Estimated by a model fitted to DFT

{"compound": "4H-SiC", "system": "O–Sb defect pair (O_C–Sb_Si)", "method": "ML-HSE06", "remark": "shallow levels aren't counted", "(2+/1+) charge transition level above the VBM [eV]": 0.92}
{"compound": "monoclinic HfO2", "space_group": "P21/c, #14", "system": "Fe–Li defect pair (Fe_i–Li_i)", "method": "surrogate HSE06", "remark": "shallow levels aren't counted", "(4+/3+) charge transition level below the CBM [eV]": 4.09}